{"compound": "Ti3Pt/Ga2AsP (001)", "method": "ML-r²SCAN with HSE06 band edges", "remark": "this method failed a lab check", "electron Schottky barrier [eV]": 0.92}
{"compound": "junction between Al0.625Ga0.375Sb and In0.8125Ga0.1875P (substrate: InAs0.8125Sb0.1875(001))", "method": "ML-HSE06 + SOC", "remark": "this method failed a lab check", "conduction band step from Al0.625Ga0.375Sb to In0.8125Ga0.1875P [eV]": -0.98}
{"compound": "PdCuAsO", "space_group": "P4/nmm", "method": "ML-HSE06", "predicted energy gap [eV]": 0.00}
{"compound": "ULu2O6", "space_group": "P42/mnm", "method": "ML-r2SCAN", "effective mass of electrons [m_e]": 31}
{"compound": "tetragonal Ta2Se (001) contact to cubic boron arsenide (100)", "method": "ML-r²SCAN+rVV10 with HSE06 band edges", "remark": "this method failed a lab check", "electron Schottky barrier [eV]": 1.16}
{"compound": "C10H18SrO5", "space_group": "P-1", "method": "ML-r²SCAN+rVV10", "shear modulus [GPa]": 8.1}
{"compound": "AlN2Ge5", "space_group": "Immm", "method": "ML-r2SCAN", "bulk modulus K [GPa]": 90}
{"compound": "ordered MgTe0.5Se0.5", "space_group": "P3m1", "system": "paired Te-on-Mg and Mg-on-Te antisites, charge: 0", "method": "ML-r²SCAN+rVV10", "E_f (close antisite pair) [eV]": 5.52}